A fitted model's guesses:

At the ML-r2SCAN+U level, Ta2MoSbO8 (#65) shows a CBM effective mass of 1.08 m₀.

According to ML-r²SCAN, SrGdSi4N7 (P63mc) has a CBM effective mass of 0.57 m₀.

According to ML-r²SCAN, Li8V8O24·6H2O (#2) has a CBM effective mass of 13.7 m₀.

According to ML-r²SCAN, Ga4SeS3 (#160) has a CBM effective mass of 0.51 m₀.

According to ML-r2SCAN+U, V2OF8 (#9) has a CBM effective mass of 14.6 m₀.

According to ML-r2SCAN+U, MnMoO4 (#1) has a CBM effective mass of 4.8 m₀.

According to ML-r²SCAN, Cs2In2S3O13 (#14) has a CBM effective mass of 0.59 m₀.

According to ML-HSE06 with spin-orbit coupling where it matters, over all directions, Mg5SeS4 (#139) (carriers: electrons) has a CBM effective mass of 0.36 m₀.

At the ML-r²SCAN level, Bi2AsO3 (Pbca) shows a CBM effective mass of 0.63 m₀.

At the ML-r²SCAN level, LiMg6Zn3Be3ScS14 (Pm) shows a CBM effective mass of 2.07 m₀.

According to ML-r²SCAN, Cs2Po2O3(O2)4·4H2O (#2) has a CBM effective mass of 1.53 m₀.

At the ML-r²SCAN level, KBiSi2O6 (#15) shows a CBM effective mass of 1.41 m₀.

According to ML-r²SCAN, LiMg4RhF12 (#109) has a CBM effective mass of 11.8 m₀.

At the ML-r²SCAN level, K3Al2Bi3 (#63) shows a CBM effective mass of 0.43 m₀.

According to ML-r2SCAN+rVV10, NaNpH2Cl8 (P-1) has a CBM effective mass of 18.8 m₀.

According to ML-r2SCAN+rVV10, RbScCdCl6 (#163) has a CBM effective mass of 10.9 m₀.